Surrogate-model predictions (not simulated directly).

When substitutional Co on the Mg site in Mg3Se2S (Cc) is calculated with ML-DD-RSH-CAM (remark: further charges may be stable), the charge-state transition level (0/−) referenced to the VBM is 4.1 eV. We ran ML-DFT (r2SCAN) on Nb4VW3 (Pmmn) and found that its bulk modulus B is 219 GPa. When CoRh2S4 (Fd-3m) is calculated with ML-hybrid DFT (HSE06), the predicted energy gap is 1.5 eV. When a film of Fe3Si on 4H-SiC(000-1) is calculated with ML-DFT (r2SCAN), the interface energy is 2.9 J m-2. We ran an ML model of the study of adsorption in HSE06+D4 (starting from r2SCAN's structures) on the (10-11) surface of Cd3Se4 (R-3) and found that its HSE06-D4 adsorption energy of NH3 is -0.9 eV. We ran ML-hybrid DFT (HSE06) on Na3Ca2US6 (C2/m) and found that its predicted energy gap is 2.9 eV. We ran ML-DFT (r2SCAN) on amorphous Si0.65Ta0.13Ca0.11Zr0.11Ox (remark: a learned potential made the glass) and found that its dielectric constant κ (static) is 7.1. When a Ga(010)/SiC(10−10) (4H type) stack is calculated with ML-r2SCAN+rVV10 with HSE06 band edges, the E_c − E_F at the interface is 1.6 eV.